Estimated by a model fitted to DFT

Task: estimate the surrogate HSE06 result for the Cl interstitial paired with the Mn-on-Cu substitution at nearest-neighbour distance in cuprite Cu2O.
Answer: binding energy for Mn_Cu(+1) + Cl_i(-1) → Mn_Cu–Cl_i(0) 1.01 eV

Q: What does estimated HSE06 give for Zn on Si's site next to a vacancy of Si in low quartz (SiO2)?
A: The association energy for Zn_Si(-2) + v_Si(-2) → Zn_Si–v_Si(-4) is -1.33 eV.

Task: estimate the surrogate r2SCAN result for Ge_C bound to a nearest-neighbour C vacancy in rock-salt TaC.
Answer: long-range migration barrier 4.28 eV

Task: estimate the ML-HSE06 result for Be on Hf's site next to N on O's site in monoclinic HfO2 (P21/c) (remark: shallow levels aren't counted).
Answer: 0/-3 thermodynamic level (from VBM) 2.75 eV

Task: estimate the ML-estimated HSE06 result for O on the As site beside Cd substituting for B in cubic BAs.
Answer: reaction energy gain for Cd_B(-1) + O_As(0) → Cd_B–O_As(-1) 1.65 eV

Q: What does ML-HSE06 give for an extra, interstitial H atom paired with a Li interstitial in wurtzite AlN?
A: The fixed-charge binding energy (q = 0) is 0.98 eV.

Task: estimate the ML-estimated HSE06 result for Pt on the C site beside O at a C site in diamond (C).
Answer: reaction energy gain for O_C(+1) + Pt_C(0) → O_C–Pt_C(+1) 3.84 eV

Task: estimate the ML-HSE06 result for the P_Si-Zn_Si pair in beta-Si3N4 (P63/m) (remark: shallow levels aren't counted).
Answer: transition level above valence band (+1/0) 0.14 eV

Task: estimate the surrogate HSE06 result for substitutional Ga on the Sr site complexed with interstitial vanadium in antiferrodistortive TiSrO3.
Answer: binding energy (positive if they attract) (between neutral defects) 0.95 eV

Q: What does ML-HSE06 give for an extra Fe atom between lattice sites and Sc at a site normally held by Si on neighbouring sites in silicon?
A: The binding energy with the Fermi level at the conduction band's bottom is 0.46 eV.

Task: estimate the ML-predicted r2SCAN result for interstitial boron diffusion in HfSiO4 (I41/amd) (zircon-type, charge +1).
Answer: migration enthalpy 1.25 eV

Q: What does ML-predicted HSE06 give for one K atom in an interstitial position and the Y-on-Al substitution side by side in rhombohedral LaAlO3 (R-3c)?
A: The charge-conserving binding energy for Y_Al(0) + K_i(+1) → Y_Al–K_i(+1) is 0.11 eV.